Estimates, from a fitted model

# ML-estimated band gap [electron-volts]; ML-estimated shear modulus [gigapascals]; ML-estimated melting point [K]
Tb0.5Lu1.5SeO2 3.28 62 2284
Zr0.95Ir0.05S3 1.82 26 1511
NaO4RbS 7.31 19 1034
Li0.95Na0.05ReO4 4.03 15 743
Br7InS 2.50 5.9 428
Rb2C3Pb3F2O9 (P63/mmc) 4.28 20 1047
Ag1.9Fe0.1O (No. 224) 1.62 12 1092
Al0.03Mn0.97O2 1.06 100 1700
AsCoMnO5 2.27 42 1365
RbCeSe3Cd 2.32 13 1378
AgFe0.76Ga0.24O2 1.98 41 1387
Br6Cs2InNa 3.53 9 874
Cs2MnPO4 4.04 19 1239
Al0.8Co0.2F3 4.96 53 1040
As2Ba3Se8Sn 1.22 16 1067
Ag0.99Cu0.01GaSe2 1.75 18 1126
La1.2Sr2.295Ba0.405IrO7.35 1.14 47 1947
Rb2PdC1.6Si0.4 2.34 15 1123
Ta2Tl3CuS12 1.26 14 958
CuGa0.34In0.66Te2 1.09 21 1048
Si4Hg 0.61 44 977
Ba2Y0.85La0.15WO6 1.21 64 2351
As4Ga2SnZn 0.95 39 1217
HgMnS2 1.91 17 1245
GeAu7Se5I 1.16 12 893
Ba1.812H2.618Br0.5Cl0.5 3.20 18 1106
CrF2.7Br0.3 3.14 32 1233
Si0.75Ge0.25C 2.87 180 2501
CdCu2GeTe3S (Cm) 1.00 20 980
O7Rb6Te2 3.83 11 992
CaGa2S6Si 3.58 23 1256
phosphorus monoxide 4.95 11 591